{"compound": "AgGeS2(110)", "space_group": "Pmn21", "method": "ML-DFT-r2SCAN", "tensile surface stress τ averaged over in-plane directions [N/m]": 0.15}
{"compound": "Y4MgNi5", "space_group": "P4/mmm", "method": "ML-DFT-r2SCAN", "Debye temperature θD [K]": 306}
{"compound": "MoO6SbSr", "space_group": "P-31c", "method": "ML-r²SCAN+U", "estimated smallest direct band-gap energy Eg,dir [eV]": 1.40}
{"compound": "TiNb2S6", "space_group": "C2/m", "method": "ML-r²SCAN+rVV10", "66 component of the elastic stiffness tensor in Voigt notation [GPa]": 30.2}
{"compound": "B7Ba10N7V4", "space_group": "P4/mcc", "method": "ML-DFT-r2SCAN", "Young modulus [GPa]": 62}
{"compound": "Co2Ga5Y", "space_group": "Immm", "method": "ML-DFT-r2SCAN", "66 component of the elastic stiffness tensor in Voigt notation [GPa]": 61.5}
{"compound": "InFeSbRhO6", "space_group": "P-1", "method": "ML-PBE0, of the electrons alone, at long wavelengths", "optical anisotropy Δn": 0.229}
{"compound": "As6CdGe2SnSr2", "space_group": "P-1", "method": "ML-DFT-r2SCAN", "electron–LO-phonon coupling constant αe": 0.46}
{"compound": "CrMnRhZn", "space_group": "F-43m", "method": "ML-DFT-r2SCAN", "solar absorptivity of the opaque material [%]": 45.5}
{"compound": "cubic TmAu(110)/tetragonal CdAs2(100) contact, fit 2", "method": "ML-r²SCAN+rVV10 with HSE06 band edges", "remark": "this method failed a lab check; 4f levels left out", "Schottky barrier height for holes [eV]": 0.83}
{"compound": "VCuNi6", "space_group": "P4/mmm", "method": "ML-DFT-r2SCAN", "real part ε1 of the complex permittivity for 633 nm light": -18.0}
{"compound": "Au2Ni3Sc7Zn5", "space_group": "R-3m", "method": "ML-DFT-r2SCAN", "bandwidth of hyperbolic dispersion [eV]": 0.000}
{"compound": "BO4PbSc", "space_group": "I-4", "method": "ML-DFT-HSE06", "estimated band gap with SOC [eV]": 4.05}
{"compound": "In5Ir2Rh5Ru5Zr3", "space_group": "Amm2", "method": "ML-DFT-r2SCAN", "density of states at the Fermi level [per eV per atom]": 0.546}
{"compound": "Mn4ZnPtC2", "space_group": "P-6m2", "method": "ML-DFT-r2SCAN", "λ × ρ0 [×10⁻¹⁶ Ω m²]": 27.9}
{"compound": "tetragonal Rb2CaH4(001) covered by rhombohedral RbNdS2(10-11)", "method": "ML-r²SCAN+rVV10", "shortest nearest-neighbor distance across the interface [angstrom]": 2.75}